Output of a DFT surrogate for known or invented materials (not calculations).

[ML-HSE06] Sr₂₀WRu₁₁O₄₈ (space group P4/nmm): estimated energy band gap = 0.00 eV
[ML-r2SCAN] amorphous Si64V28Mg8 oxynitride with 33% N (remark: a learned potential made the glass): E_form = -2.18 eV/atom
[ML-r2SCAN] Gd2ScGe2 (space group P4/mbm): shear modulus μ = 56 GPa
[ML-PBEsol] Tl₃Cu₃Pt₂CN (space group Cm): E_f = 0.00 eV/atom
[ML-HSE06+D3] Ni4RhInAl4 (space group R3m): estimated energy band gap = 0.00 eV
[ML-r2SCAN] Sc₂TaPd₃ (space group Immm): free-carrier plasma frequency = 3.78 eV
[ML-r2SCAN] NbRu3 (space group Pm-3n), (310) surface: electron work function = 4.40 eV
[ML-r²SCAN+rVV10] YIn₄ (space group I4/mmm), (112) surface plane: surface energy γ = 0.56 J m-2